Surrogate-model predictions

[ML-predicted r²SCAN+rVV10] Pm-3m Ti3AlN(100) on Fd-3m ZnAl2O4(100) (remark: this method failed a lab check: work of separation): work of separation = 3.1 J/m²
[ML-predicted r²SCAN+rVV10] FeNi3(111)/Si(111) (remark: this method failed a lab check: work of separation): work of separation = 3.5 J/m²